Crystal; Space group; Theory; Square of the maximum thickness-mode electromechanical coupling factor [%]
SrCs2SnS4; I222; ML-r2SCAN meta-GGA; 1.13